Estimates, from a fitted model

For each compound: ML-estimated formation enthalpy [eV/atom]; ML-estimated volume per atom [Å³]; ML-estimated melting point [kelvin]; ML-estimated Debye θ [kelvin]; ML-estimated bulk modulus B [gigapascals]
Ge2Mg7P4Sb2 -0.54 22.6 1264 330 50
P-1 F5KPt -2.01 15.04 657 200 22.3
CuPt4 -0.04 14.47 1627 270 253
F2ORb -1.53 18.13 490 170 17.6
LaAl0.7Cu4.3 -0.22 16.27 1257 300 93
IrMn2 -0.26 13.51 1940 370 167
Br3Hf -1.56 30.9 870 130 17.1
Br6Li2Re -1.04 26.3 708 150 18.1
Al2FeSe4 -0.89 23.2 1433 250 40.6
Cl4HgI2Zr -1.33 31.7 658 130 13.9
Cu3O2Tl -0.55 15.84 951 160 38.0
MgN2Sr2 -0.76 19.21 1474 350 70
H2ITl -0.11 23.4 412 100 14.0
La0.96Y0.04N0.94 -1.59 18.41 2282 360 120
Al2F9NaRb2 -3.62 13.98 1008 380 45.2
BFS -1.57 17.93 434 220 9.3